Estimates for ideal, clean interfaces

SiGe(110)/BeTe(110) stack / ML-predicted r²SCAN+rVV10 / work of separation: 1.8 J m⁻²
Pm-3m HoRh(100) on P63/mmc Nb2AlC(0001) / ML-predicted r²SCAN+rVV10 / work of separation: 4.6 J m⁻²
HgCdO2(010)/RbO(011) stack / ML-predicted r²SCAN+rVV10 / work of separation: 0.4 J m⁻²
Ni(100)/MgAs4(101) stack / ML-predicted r²SCAN+rVV10 (remark: this method failed a lab check: work of separation) / work of separation: 2.5 J m⁻²
TiAl3(112)/GdTaO4(001) stack / ML-predicted r²SCAN+rVV10 (remark: this method failed a lab check: work of separation) / work of separation: 1.6 J m⁻²
I4/mmm HfH2(101) on Fm-3m SrF2(111) / ML-predicted r²SCAN+rVV10 (remark: this method failed a lab check: work of separation) / work of separation: 0.5 J m⁻²
Na2O(111) (antifluorite structure) with a CuAu(101) overlayer / ML-predicted r²SCAN+rVV10 (remark: this method failed a lab check: a work of adhesion's change between two substrates) / work of separation: 0.6 J m⁻²
ScAl3(111)/tetragonal MoO2(101) stack / ML-predicted r²SCAN+rVV10 / work of separation: 2.7 J m⁻²
Al(111)/Tm(10-11) stack / ML-predicted r²SCAN+rVV10 / work of separation: 2.6 J m⁻²
Im-3m V(100) on Pm-3m CsPbBr3(110) / ML-predicted r²SCAN+rVV10 (remark: this method failed a lab check: work of separation) / work of separation: 1.2 J m⁻²
CuS(0001)/TiO2(100) [P4_2/mnm] stack / ML-predicted r²SCAN+rVV10 (remark: this method failed a lab check: work of separation) / work of separation: 0.7 J m⁻²
hexagonal NbN(10-10)/Gd2BiO2(001) stack / ML-predicted r²SCAN+rVV10 / work of separation: 2.9 J m⁻²